Machine-learning estimates.

Calculations on CaMgZn2Si2 (No. 164) with ML-r²SCAN yield a R(633 nm) of 52.5 %.

Calculations on Ti8Ag2Pb4O7 (No. 12) with ML-r²SCAN yield a R(633 nm) of 49.0 %.

Calculations on Ga5SnGe6Sb2Pd8 (No. 119) with ML-r²SCAN yield a R(633 nm) of 62.7 %.

Calculations on La8CoRh5 (I-4) with ML-r²SCAN yield a R(633 nm) of 55.1 %.

Calculations on LaRhPb (No. 194) with ML-r2SCAN+rVV10 yield a R(633 nm) of 50.2 %.

Calculations on Sr3PtAu (No. 65) with ML-r²SCAN yield a R(633 nm) of 55.2 %.

With ML-r²SCAN, we obtain for IrNiGe2 (Cmcm) a R(633 nm) of 51.2 %.

With ML-r²SCAN, we obtain for CsHf9N12 (No. 157) a R(633 nm) of 17.3 %.

Calculations on Y2MgSnC (P4/mmm) with ML-r²SCAN yield a R(633 nm) of 44.5 %.

With ML-r²SCAN, we obtain for Sr2CaSiO (No. 123) a R(633 nm) of 34.9 %.

With ML-r²SCAN, we obtain for Ba4AuAsO (No. 63) a R(633 nm) of 30.2 %.

With ML-r²SCAN, we obtain for Cd8Bi8ClI (Imm2) a R(633 nm) of 49.0 %.

With ML-r²SCAN, we obtain for Mg5Al4 (No. 51) a R(633 nm) of 85.8 %.

With ML-r²SCAN, we obtain for Y3Al2Si2 (Immm) a R(633 nm) of 47.1 %.

With ML-r²SCAN, we obtain for ScTi2Mn (No. 139) a R(633 nm) of 53.0 %.

With ML-r²SCAN, we obtain for Tb2ZnGa (P21/m) a R(633 nm) of 51.6 %.

With ML-r²SCAN, we obtain for MnGeF (No. 63) a R(633 nm) of 49.3 %.

With ML-r2SCAN+rVV10, we obtain for IrPdZnIn (No. 216) a R(633 nm) of 55.6 %.

Calculations on Sr2Al3Ir3Pd4 (No. 87) with ML-r²SCAN yield a R(633 nm) of 57.7 %.

With ML-r²SCAN, we obtain for TiZr (Cmmm) a R(633 nm) of 60.8 %.

With ML-r2SCAN+U, we obtain for Pb2CoRhO6 (No. 139) a R(633 nm) of 24.7 %.

Calculations on ZrRu2IrB (No. 123) with ML-r²SCAN yield a R(633 nm) of 43.7 %.

Calculations on Ga2AgAu (No. 123) with ML-r²SCAN yield a R(633 nm) of 80.8 %.

Calculations on YZn2In (No. 194) with ML-r²SCAN yield a R(633 nm) of 59.1 %.